crystal	symmetry	system	theory	remark	result
Fe(110)/1L PtS2 junction	-	-	ML-r2SCAN+rVV10 with HSE06 band edges	this method failed a lab check	electron barrier 1.3 eV
SrFeSi2O6	C2/c	-	ML-r2SCAN+U+rVV10	-	bulk modulus 113 GPa
Mg4Al3Pt4C9	Pm	(010) surface	an ML model of the study of adsorption in HSE06+D4 (starting from r2SCAN's structures)	-	adsorption energy of H2O by HSE06+D4 -1.2 eV
tetragonal CuO12Rb3Ta4	P42/nmc, No. 137	(0 0 1) surface	ML-r²SCAN	-	surface energy 0.9 J/m²
FeAlO3	P63/mmc	Fe migration by the vacancy mechanism, charge: 3, path: the easiest	ML-HSE06 on a learned potential's paths	-	migration barrier 1.8 eV
tetragonal Ge2Tc	P4/mmm, No. 123	(1 0 0) surface	ML-r²SCAN	-	work function 4.6 eV
ZrZn2 on GaN(10-10)	-	-	ML-r2SCAN with HSE06 band edges	this method failed a lab check	electron barrier 0.7 eV
P-3m1 Ag2F(10-10) on F-43m CdTe(110)	-	-	ML-r2SCAN+rVV10 with HSE06 band edges	this method failed a lab check	electron barrier 0.6 eV
orthorhombic LaGeBO5 (lanthanum borogermanate)	Pca21, No. 29	-	ML-r2SCAN+U	-	shear modulus 67 GPa
triclinic BaCaFeO6U	P-1, No. 2	-	ML-r2SCAN+U	-	bulk modulus 124 GPa
monoclinic ordered Sc0.25Ga0.75N	Cm, No. 8	migration of the scandium vacancy, ion charge: 3, path: the easiest	ML-r2SCAN on a learned potential's paths	-	migration barrier 1.2 eV
trigonal AlF6NiRb	P321, No. 150	-	ML-DD-r2SCANH	-	predicted band gap 9.7 eV